Estimates from a network trained on simulations (not simulated directly)

We ran ML-r²SCAN on Hf$_{4}$Ta$_{8}$Ge$_{2}$B$_{4}$C$_{5}$ (space group P6$_{3}$/mmc, no. 194) and found that its plasma frequency is 2.9 eV.
When ScCu2Ga on GaN(000-1) is calculated with ML-r2SCAN with HSE06 band edges (remark: this method failed a lab check), the electron barrier is 0.5 eV.
When Co$_{2}$MnSn(111) deposited on cubic GaN(110) is calculated with ML-r2SCAN+rVV10 (remark: this method failed a lab check), the work of separation is 2.8 J/m².
We ran ML-r2SCAN+rVV10 with HSE06 band edges on a film of Ag(111) on LiNbO$_{3}$(11$\bar{2}$0) (lithium niobate structure) and found that its electron barrier is 0.8 eV.
We ran ML-r2SCAN with hybrid band edges on amorphous Dy2Zn2O5 on GaN (remark: a learned potential made the glass; this method failed a lab check; 4f levels left out) and found that its electron barrier is 0.3 eV.
We ran ML-r2SCAN+rVV10 on Hg3BeTe4 (space group P-43m) and found that its mean lattice thermal conductivity with one isotope of each element at 300 K by the Boltzmann equation in r2SCAN is 0.7 W/(m K).
When the GaN/a-B$_{0.6}$Ca$_{0.4}$O$_{1.3}$ interface is calculated with ML-r2SCAN with hybrid band edges (remark: a learned potential made the glass; this method failed a lab check), the electron barrier is 3.1 eV.
When the SrZr$_{x}$Ti$_{1-x}$O$_{3}$ (x = 0.25)/La$_{x}$Y$_{1-x}$ScO$_{3}$ (x = 0.5) interface on PbHf$_{0.75}$Sn$_{0.25}$O$_{3}$(001) is calculated with an ML model of a dielectric-dependent hybrid + SOC (remark: this method failed a lab check), the hole barrier from the first layer into the second is 0.2 eV.
When N on the S site in CuCdGaS$_{3}$ (space group Cm, no. 8) (optimal growth conditions for forming the defect) is calculated with ML-r2SCAN with HSE06 band edges (remark: further charges may be stable), the formation energy with Fermi level in mid gap is 2.0 eV.
When NbPtIr (space group Imma, no. 74) is calculated with ML-r²SCAN, the bulk modulus is 286 GPa.
We ran an ML model of the study of a defect (r2SCAN, against HSE06's band edges) on interstitial H in B7AsP6 (space group R3) (remark: further charges may be stable) and found that its defect's formation energy in mid-gap, under the growth that favours it is 3.2 eV.
We ran ML-r²SCAN on La$_{6}$CoIr (space group R$\bar{3}$, no. 148) and found that its shear modulus is 13 GPa.